crystal	space group	system	functional	remark	result
Sc3CoC4 on Ge(001)	-	-	ML-r²SCAN with HSE06 band edges	this method failed a lab check	n-type Schottky barrier 0.36 eV
K0.5Na0.5SbO3/Sr0.5Pb0.5Sn0.25Ti0.75O3 heterostructure, pseudomorphic on BiAl0.25Sc0.75O3(001)	-	-	an ML model of a dielectric-dependent hybrid + SOC	this method failed a lab check	Ec(Sr0.5Pb0.5Sn0.25Ti0.75O3) - Ec(K0.5Na0.5SbO3) 1.99 eV
P3m1 CuScS2(11-20) on R-3m Ca2AsI(10-14)	-	-	ML-r²SCAN+rVV10	this method failed a lab check	work of separation 0.78 J/m^2
BaHf0.25Ti0.75O3/Ba0.5Sr0.5ZrO3 heterostructure, pseudomorphic on BaTiO3(001)	-	-	an ML model of a dielectric-dependent hybrid + SOC	this method failed a lab check	Ec(Ba0.5Sr0.5ZrO3) - Ec(BaHf0.25Ti0.75O3) 1.62 eV
Ho3PON4	I4/mcm	interstitial H	an ML model of the study of a defect (r²SCAN, against HSE06's band edges)	further charges may be stable	defect formation energy for a midgap Fermi level, minimized over the allowed atomic chemical potentials 1.14 eV
In4SiSe2S3	P-6m2	(0001)-oriented surface	ML-r²SCAN+rVV10	-	ionization potential 5.93 eV
Y4Si9Al27	C2/m	(0 0 1)-oriented surface	an ML model of the study of adsorption in HSE06 (starting from r²SCAN's structures)	-	ΔE_ads(CO) at the HSE06 level -0.62 eV
glassy Zr20.5Sn7.7W3.8O67.9	-	-	ML-r2SCAN	a learned potential made the glass	static relative permittivity 19.4
Ca6Mg5Ag	Cmmm	-	ML-r²SCAN, from the Fermi surface	-	⟨ħω_p⟩ 4.76 eV
Zr2N2Te	P42/nmc	-	ML-r²SCANh	-	clamped-ion dielectric permittivity ε(∞) 9.2
Cu2MnGeS4	Pmn21	Mn on Ge's site, in the growth that favours it most	ML-r²SCAN with HSE06 band edges	further charges may be stable	defect formation energy at mid-gap 0.81 eV
TiGe23N32	C2/m	(1 3 1)-oriented surface	ML-r2SCAN	-	ionization potential 5.63 eV